A fitted model's guesses for possibly hypothetical materials.

tetragonal Ba2ZnN2(001) with a TaN(11-20) [P-62m] overlayer was studied in ML-r²SCAN+rVV10 with HSE06 band edges (remark: this method failed a lab check), where its electron barrier equals 1.02 eV.